Task: estimate the ML-r2SCAN meta-GGA result for Cd3Y2Bi3O14 (C2/m).
Answer: density 7.41 g/cm³

Q: What does ML-r2SCAN meta-GGA give for O3Ni2Ga3 (Cmcm)?
A: The colour CIELAB (L*) is 65.4.

Q: What does ML-r2SCAN meta-GGA give for Ti20VWN25 (Cm)?
A: The magnetic moment is 0.001 μB/atom.

Task: estimate the ML-r²SCAN+rVV10 result for a TiO(20-1)/PrBr3(10-10) junction.
Answer: shortest distance across 2.62 Å

Task: estimate the ML-r²SCAN+rVV10 result for ordered Ba0.5Sr0.5NiBi (P-3m1).
Answer: formation energy with spin-orbit coupling -0.51 eV/atom

Task: estimate the ML-r2SCAN meta-GGA result for SrIrAl6 (P4/mmm).
Answer: interband ε2 (5 eV) 6.23

Task: estimate the ML-r2SCAN meta-GGA result for Pd5InAl4 (P-6).
Answer: Poisson ratio 0.346

Task: estimate the ML-r²SCAN+D4 result for LiBiI4 (P2/m).
Answer: Young's modulus 18.7 GPa

Q: What does ML-r²SCAN+rVV10 give for C7H8MnBr4O3 (P-1)?
A: The distance to the next valence band of its spin is 0.044 eV.

Q: What does ML-r²SCAN+rVV10 give for GdBi3O6 (I-42m)?
A: The distance to the next conduction band is 1.01 eV.

Q: What does ML-r²SCAN+rVV10 give for Ga2Bi4Te4S5 (Pmn21)?
A: The Debye temperature of the mean phonon frequency is 268 K.

Task: estimate the ML-r²SCAN+rVV10 result for CuPd(110) bonded to KBr(110) (remark: this method failed a lab check).
Answer: contact angle 133 degrees

Q: What does ML-r2SCAN meta-GGA give for Y2In3CuAu2 (Amm2)?
A: The reflectance (550 nm) is 58.3 %.

Q: What does ML-r²SCAN+U give for ScCrO4 (P3m1)?
A: The log moment slope with log volume is 0.33.

Task: estimate the ML-r²SCAN+U shifted to the HSE06 gap result for FeSc2NpO8 (Cmmm).
Answer: refractive index at long wavelengths 2.32

Task: estimate the ML-r²SCAN+U+rVV10 result for C8H18P2O12Pd2V2 (P-1).
Answer: mean sound speed 2.15 km/s